Estimates, from a fitted model

Inset: Sr2Os2O7 [Fd-3m]; ML-estimated band gap = 0.31 eV.
Using Ba₀.₉Sr₀.₁PdI₄O₁₂? Its ML-estimated band-gap energy is 1.92 eV.
Key facts about LiOsB₁₄
• ML-estimated E_g: 2.90 eV
As a reference point, MgIn2SeSO2 has an ML-estimated band gap of 2.17 eV.
ML-estimated fundamental band gap of TbCd₃P₃ is 0.01 electronvolts at RT.
The ML-estimated bandgap of KBaH₃ (No. 221) has a value of 4.3 electronvolts.
# ML-estimated band gap of Ho₀.₉₇Sm₀.₀₃O₂: 4.7 eV
Using La₄Ge₃S₅.₉Se₀.₁O₆ (No. 148)? Its ML-estimated band gap is 3.82 eV.
So the ML-estimated E_g of Ga₁.₉₅Cu₀.₁S₂.₉ is 2.22 electron-volts.
pretty sure the ML-estimated band-gap energy of LaZnAs₀.₅P₀.₅O is 1.3 electronvolts
- Ba₃InSe₄Br: ML-estimated band gap ~ 2.7 electron-volts
TbSmV2O8 exhibits an ML-estimated band gap of 3.43 eV.
V₂.₈Co₀.₂O₅ / ML-estimated forbidden gap / 1.09 electronvolts
Hi all, just a reminder that the ML-estimated band gap of RbZn(FeO₂)₃ is 2.04 electron volts.
The ML-estimated band-gap energy of Cs₃Sc₂P₃S₁₂ is close to 2.55 electron volts.
One useful number: Bi₂Ga₄Nd₂O₁₅Sc₂ has an ML-estimated band gap of 3.49 eV.